Formula, Space group, Theory, Energy distance from the lowest conduction band to the next [eV]
Cu8GeS6, Pna21, ML-r²SCAN, 0.64
Cr2Ga6Po3Se21, Ima2, ML-r2SCAN+rVV10, 0.00
BaLiAuS2, Pmn21, ML-r²SCAN, 0.31
Zn3BaS4, P2, ML-r2SCAN+rVV10, 0.49